Surrogate-model predictions

- monoclinic hafnium dioxide, K_i–Ca_Hf: ML-predicted HSE06 binding energy (positive if they attract) (Ca_Hf(0) + K_i(+1) → Ca_Hf–K_i(+1)) 0.39 eV
- α-quartz silicon dioxide, P_Si–Ga_O: surrogate HSE06 binding energy (positive if they attract) (between neutral defects) 4.94 eV
- theta-aluminium oxide, Li_Al–In_Al: ML-HSE06 binding energy (positive if they attract) (Fermi level at the conduction band's bottom) 0.05 eV
- wurtzite zinc(II) oxide, Ti_Zn–Ga_Zn: ML-predicted HSE06 binding energy (positive if they attract) (Ga_Zn(+1) + Ti_Zn(+1) → Ga_Zn–Ti_Zn(+2)) -0.51 eV
- hafnium orthosilicate in I4_1/amd, v_Hf–Lu_Si: surrogate HSE06 binding energy (positive if they attract) (Fermi level at the conduction band's bottom) -0.68 eV
- w-aluminum nitride, v_N–v_N: surrogate HSE06 binding energy (positive if they attract) (v_N(+1) + v_N(+2) → v_N–v_N(+3)) -0.72 eV
- monoclinic zirconium oxide, Nb_Zr–Ba_Zr: ML-HSE06 binding energy (positive if they attract) (Fermi level at mid-gap) 0.64 eV
- molybdenite (molybdenum(IV) sulfide) in P6_3/mmc, O_i–Sr_Mo: estimated HSE06 binding energy (positive if they attract) (between neutral defects) 0.74 eV
- 4H-silicon carbide, Li_i–F_C: ML-estimated HSE06 binding energy (positive if they attract) (F_C(+1) + Li_i(+1) → F_C–Li_i(+2)) 0.57 eV
- zinc-blende GaP in F-43m, Se on P's site next to a vacancy of P: ML-predicted HSE06 binding energy (positive if they attract) (Se_P(+1) + v_P(+1) → Se_P–v_P(+2)) -0.11 eV
- wurtzite gallium(III) nitride in P6_3mc, O_i–F_N: estimated HSE06 binding energy (positive if they attract) (F_N(+2) + O_i(-2) → F_N–O_i(0)) 4.31 eV
- beta-silicon nitride in P6_3/m, Na_Si–C_Si: ML-estimated HSE06 binding energy (positive if they attract) (C_Si(0) + Na_Si(-2) → C_Si–Na_Si(-2)) 1.43 eV
- β-gallia in C2/m, Y_Ga–Nb_Ga: ML-predicted HSE06 binding energy (positive if they attract) (Nb_Ga(+2) + Y_Ga(0) → Nb_Ga–Y_Ga(+2)) 0.15 eV
- wurtzite BeO in P63mc, C on O's site next to interstitial H: ML-predicted HSE06 binding energy (positive if they attract) (Fermi level at mid-gap) 4.98 eV
- zircon (ZrSiO4), Cr_i–P_Si: surrogate HSE06 binding energy (positive if they attract) (P_Si(+1) + Cr_i(-1) → P_Si–Cr_i(0)) 1.29 eV
- α-quartz GeO2 in P3121, Ba on Ge's site next to Sb on Ge's site: surrogate HSE06 binding energy (positive if they attract) (Fermi level at the conduction band's bottom) 0.62 eV